Estimates for ideal, clean interfaces

[estimated r²SCAN+rVV10] P6/mmm ThNi2(10-11) on Cmcm ZrSi(001): work of separation = 3.02 J/m²
[estimated r²SCAN+rVV10] cubic nickel monoaluminide (110)/hexagonal ytterbium disilicide (10-11) stack: work of separation = 2.01 J/m²
[estimated r²SCAN+rVV10] Cmce Ba5Sb4(201) on P-4m2 InGaSb2(100) [zincblende (110)]: work of separation = 0.98 J/m²
[estimated r²SCAN+rVV10] tetragonal ditungsten boride (101)/cubic MgAu (110) stack: work of separation = 2.89 J/m²
[estimated r²SCAN+rVV10] I4/mcm Mo5Si3(110) on Pm-3n V3Ge(100): work of separation = 4.32 J/m²
[estimated r²SCAN+rVV10] orthorhombic copper diselenide (010)/orthorhombic Na2PtO2 (001) stack (remark: this method failed a lab check: work of separation): work of separation = 0.53 J/m²
[estimated r²SCAN+rVV10] rhombohedral LaCuO3 (01-12)/cubic platinum diphosphide (110) stack (remark: this method failed a lab check: work of separation): work of separation = 3.4 J/m²
[estimated r²SCAN+rVV10] tetragonal iron trigallide (101)/cubic cadmium selenide (110) stack: work of separation = 1.46 J/m²
[estimated r²SCAN+rVV10] tetragonal Zr3Te (110)/cubic terbium arsenide (100) stack: work of separation = 2.53 J/m²
[estimated r²SCAN+rVV10] cubic indium phosphide (110)/rhombohedral RbTbS2 (10-14) stack: work of separation = 0.58 J/m²
[estimated r²SCAN+rVV10] hexagonal tantalum diboride (10-12)/tetragonal CuMnAs (100) stack: work of separation = 3.21 J/m²
[estimated r²SCAN+rVV10] Fm-3m ScS(100) on Fm-3m ThGe(100): work of separation = 1.12 J/m²
[estimated r²SCAN+rVV10] hexagonal thallium indium disulfide (0001)/rhombohedral MgAl2Se4 (0001) stack: work of separation = 0.17 J/m²
[estimated r²SCAN+rVV10] cubic trimolybdenum silicide (100)/tetragonal Ca4Sb2O (001) stack (remark: this method failed a lab check: work of separation): work of separation = 1.99 J/m²
[estimated r²SCAN+rVV10] Ga(010) on Mg-ended KMgF3(001) (cubic perovskite structure) (remark: this method failed a lab check: a work of adhesion's change between two substrates): work of separation = 0.3 J/m²
[estimated r²SCAN+rVV10] monoclinic Hf2Te (001)/monoclinic SrGa4O7 (110) stack (remark: this method failed a lab check: work of separation): work of separation = 1.54 J/m²
[estimated r²SCAN+rVV10] hexagonal indium nitride (0001)B/monoclinic zinc metavanadate (10-1) stack: work of separation = 0.9 J/m²
[estimated r²SCAN+rVV10] tin dioxide (100) with an antimony (0001) overlayer (remark: this method failed a lab check: a work of adhesion's change between two substrates): work of separation = 0.46 J/m²
[estimated r²SCAN+rVV10] Pmmn Cu3Sn(001) on Pnma IrGe(011): work of separation = 2.28 J/m²
[estimated r²SCAN+rVV10] cubic copper (111)/orthorhombic Hf3AlN (010) stack: work of separation = 4.01 J/m²
[estimated r²SCAN+rVV10] hexagonal niobium disilicide (0001)/cubic argon (111) stack (remark: this method failed a lab check: work of separation): work of separation = 0.21 J/m²
[estimated r²SCAN+rVV10] cubic potassium bromide (110)/orthorhombic aluminum tantalate (010) stack: work of separation = 0.53 J/m²
[estimated r²SCAN+rVV10] cubic niobium monoxide (110)/monoclinic SrBi2O4 (100) stack (remark: this method failed a lab check: work of separation): work of separation = 1.09 J/m²
[estimated r²SCAN+rVV10] orthorhombic diniobium carbide (011)/monoclinic alumina (100) stack (remark: this method failed a lab check: work of separation): work of separation = 0.98 J/m²